Estimates from a network trained on simulations for known or invented materials.

With ML-r²SCAN+rVV10 with HSE06 band edges, we obtain for a Ba vacancy defect in MgBa2As2 in Cmc21 (under the most favorable growth conditions for the defect) (remark: further charges may be stable) a defect formation enthalpy with the Fermi energy at midgap of 2.01 eV.

With ML-r²SCAN+rVV10 with HSE06 band edges, we obtain for a N interstitial in Hg2MgS3 in Imm2 (under the most favorable growth conditions for the defect) (remark: further charges may be stable) a defect formation enthalpy with the Fermi energy at midgap of 3.82 eV.

Calculations on a Sn substitutional on Lu in lutetium fluoride in P63/m (under the most favorable growth conditions for the defect) with ML-r²SCAN with HSE06 band edges (remark: further charges may be stable) yield a defect formation enthalpy with the Fermi energy at midgap of 0.82 eV.

With ML-r²SCAN+rVV10 with HSE06 band edges, we obtain for a Te-on-Se antisite in MoRuTe2Se2 in P-6m2 (under the most favorable growth conditions for the defect) (remark: further charges may be stable) a defect formation enthalpy with the Fermi energy at midgap of 0.00 eV.

Calculations on a Te vacancy defect in SnAlAuTe4 in I-4 (under the most favorable growth conditions for the defect) with ML-r²SCAN with HSE06 band edges (remark: further charges may be stable) yield a defect formation enthalpy with the Fermi energy at midgap of 1.62 eV.

With an ML model of the study of a defect (r²SCAN+rVV10, against HSE06's band edges), we obtain for a H interstitial in MoTe2O7 in Pmn21 (remark: further charges may be stable) a defect formation energy at mid-gap under the most favorable growth conditions of 0.13 eV.

Calculations on interstitial Al in Ag3PSe4 in Pmn21 with an ML model of the study of a defect (r²SCAN, against HSE06's band edges) (remark: further charges may be stable) yield a defect formation energy at mid-gap under the most favorable growth conditions of 2.74 eV.

Calculations on a H interstitial in SnIn5Sb3Te in P1 with an ML model of the study of a defect (r²SCAN+rVV10, against HSE06's band edges) (remark: further charges may be stable) yield a defect formation energy at mid-gap under the most favorable growth conditions of 1.37 eV.

Calculations on a Mn vacancy defect in Mn3BaS4 in P21/m (under the most favorable growth conditions for the defect) with ML-r²SCAN with HSE06 band edges (remark: further charges may be stable) yield a defect formation enthalpy with the Fermi energy at midgap of 0.42 eV.

Calculations on Sc on Ca's site in CaPuO4 in R-3m (in the growth that favours it most) with ML-r²SCAN with HSE06 band edges (remark: further charges may be stable) yield a defect formation enthalpy with the Fermi energy at midgap of -0.17 eV.

With ML-r²SCAN with HSE06 band edges, we obtain for interstitial Rh in HRhO2 in R-3m (under the most favorable growth conditions for the defect) (remark: further charges may be stable) a defect formation enthalpy with the Fermi energy at midgap of 5.07 eV.

Calculations on a F substitutional on O in lanthanum gallate in Pnma (under the most favorable growth conditions for the defect) with ML-r²SCAN with HSE06 band edges (remark: further charges may be stable) yield a defect formation enthalpy with the Fermi energy at midgap of 0.09 eV.

Calculations on a Ni substitutional on Pb in Sr2Sn4GePbS8 in R3 with an ML model of the study of a defect (r²SCAN, against HSE06's band edges) (remark: further charges may be stable) yield a defect formation energy at mid-gap under the most favorable growth conditions of 0.96 eV.

With ML-r²SCAN+rVV10 with HSE06 band edges, we obtain for a Li vacancy defect in Ga2ZnLi2Se3S2 in P-4m2 (under the most favorable growth conditions for the defect) (remark: further charges may be stable) a defect formation enthalpy with the Fermi energy at midgap of 0.49 eV.

Calculations on a Zn substitutional on Al in Al2TeS2 in Cc with an ML model of the study of a defect (r²SCAN+rVV10, against HSE06's band edges, with one trapped carrier's self-interaction removed) (remark: further charges may be stable) yield a defect formation energy at mid-gap under the most favorable growth conditions of 0.45 eV.

Calculations on an In substitutional on Te in Sn2CuRbTe3S3 in P21/c (under the most favorable growth conditions for the defect) with ML-r²SCAN with HSE06 band edges (remark: further charges may be stable) yield a defect formation enthalpy with the Fermi energy at midgap of 1.59 eV.

Calculations on a Li substitutional on Sr in MgSr7Ba24O32 in R3m (under the most favorable growth conditions for the defect) with ML-r²SCAN with HSE06 band edges (remark: further charges may be stable) yield a defect formation enthalpy with the Fermi energy at midgap of 0.45 eV.

With ML-r²SCAN+rVV10 with HSE06 band edges, we obtain for interstitial Mg in ZnMg2S3 in Cc (in the growth that favours it most) (remark: further charges may be stable) a defect formation enthalpy with the Fermi energy at midgap of 1.73 eV.

Calculations on a Cl substitutional on O in strontium orthosilicate in P21/c (under the most favorable growth conditions for the defect) with ML-r²SCAN with HSE06 band edges (remark: further charges may be stable) yield a defect formation enthalpy with the Fermi energy at midgap of 1.68 eV.

With ML-r²SCAN+rVV10 with HSE06 band edges, we obtain for interstitial Cu in KCuCdTe2 in Pnma (in the growth that favours it most) (remark: further charges may be stable) a defect formation enthalpy with the Fermi energy at midgap of 1.16 eV.

Calculations on a B-on-N antisite in BP4O7N3 in Cc (under the most favorable growth conditions for the defect) with ML-r²SCAN with HSE06 band edges (remark: further charges may be stable) yield a defect formation enthalpy with the Fermi energy at midgap of 4.60 eV.

With an ML model of the study of a defect (r²SCAN, against HSE06's band edges), we obtain for a H interstitial in Hf3GeSi2O12 in C2/c (remark: further charges may be stable) a defect formation energy at mid-gap under the most favorable growth conditions of 1.35 eV.

Calculations on W on Ta's site in TlTaS3 in Pnma (in the growth that favours it most) with ML-r²SCAN with HSE06 band edges (remark: further charges may be stable) yield a defect formation enthalpy with the Fermi energy at midgap of 0.81 eV.

Calculations on interstitial Bi in BiAcTe3 in P2/m (in the growth that favours it most) with ML-r²SCAN+rVV10 with HSE06 band edges (remark: further charges may be stable) yield a defect formation enthalpy with the Fermi energy at midgap of 1.00 eV.

With ML-r²SCAN with HSE06 band edges, we obtain for O on Sn's site in Ba2SnO4 in P4/mmm (in the growth that favours it most) (remark: further charges may be stable) a defect formation enthalpy with the Fermi energy at midgap of 3.90 eV.

With an ML model of the study of a defect (r²SCAN, against HSE06's band edges), we obtain for Cr on Al's site in In3AlP4 in P-43m (remark: further charges may be stable) a defect formation energy at mid-gap under the most favorable growth conditions of 1.44 eV.

Calculations on a H interstitial in Ga4BaO7 in Pmn21 (under the most favorable growth conditions for the defect) with ML-r²SCAN with HSE06 band edges (remark: further charges may be stable) yield a defect formation enthalpy with the Fermi energy at midgap of -0.10 eV.

Calculations on a Ca substitutional on Cu in Cu3PSe3S in Cm (under the most favorable growth conditions for the defect) with ML-r²SCAN with HSE06 band edges (remark: further charges may be stable) yield a defect formation enthalpy with the Fermi energy at midgap of 1.91 eV.

Calculations on Al on Sn's site in HfNiSn in F-43m (in the growth that favours it most) with ML-r²SCAN with HSE06 band edges (remark: further charges may be stable) yield a defect formation enthalpy with the Fermi energy at midgap of 0.55 eV.

Calculations on interstitial Mg in Al3BO6 in Pnma with an ML model of the study of a defect (r²SCAN, against HSE06's band edges) (remark: further charges may be stable) yield a defect formation energy at mid-gap under the most favorable growth conditions of 4.24 eV.

With ML-r²SCAN+rVV10 with HSE06 band edges, we obtain for a F interstitial in chalcopyrite SnMgSb2 (under the most favorable growth conditions for the defect) (remark: further charges may be stable) a defect formation enthalpy with the Fermi energy at midgap of 1.61 eV.

With an ML model of the study of a defect (r²SCAN, against HSE06's band edges), we obtain for a H interstitial in SnIn2CdAs4 in I-42m (remark: further charges may be stable) a defect formation energy at mid-gap under the most favorable growth conditions of 1.13 eV.